# Surrogate-model predictions for known or invented materials

compound; symmetry; functional; hole effective mass [m0]
trigonal Ag3GaSnO5; P31m; ML-r²SCAN+rVV10; 2.32
monoclinic Nb2Ni2GaSb; P21; ML-r²SCAN; 1.44
tetragonal ScO(NO3); I4; ML-r²SCAN+rVV10; 4.6
trigonal Rb2Sc(HPO3)2Cl; P-3m1; ML-r²SCAN; 4.7
cubic MnBeIn2S5; Fd-3m; ML-r²SCAN; 1.64
LaInOSe2; Pm; ML-r²SCAN; 0.94
trigonal KAgCeCl6; P-31c; ML-r²SCAN+rVV10; 20.2
monoclinic LiSn(CO3)(SO4); P21; ML-r²SCAN; 9.8
Dy2MgS4; Pbam; ML-r²SCAN; 0.88
monoclinic Fe2Ti2O7; C2/m; ML-r²SCAN; 2.85
Sr3Ge2As4; C2/c; ML-r²SCAN+rVV10; 0.73
monoclinic AgK3Np2Se6; C2/m; ML-r²SCAN; 4.2
orthorhombic Rb4BrCl3; Cmmm; ML-r²SCAN+rVV10; 3.9
spiroffite-type Co2Te3O8; -; ML-r²SCAN; 9.9
orthorhombic Ca2WS4; Pbca; ML-r²SCAN+U; 1.95
Li7CaCuSiF14; Cc; ML-r²SCAN; 31.8
Li2CuI4; C2/m; ML-r²SCAN; 1.18
tetragonal Ba2LaCu2NbO8; P4/mmm; ML-r²SCAN; 0.57
PoBr; C2/m; ML-r²SCAN+rVV10; 0.78
monoclinic K2MnCl4F2; C2/m; ML-r²SCAN+U; 1.78
Th3Ta4Nb2O21; C2/m; ML-r²SCAN; 3.6
monoclinic Ag2SiF6; P2/c; ML-r²SCAN+rVV10; 12.3
triclinic Er6Si9TcN6O21; P-1; ML-r²SCAN; 18.2
monoclinic Tl4SnSe4; P21/c; ML-r²SCAN+rVV10; 1.06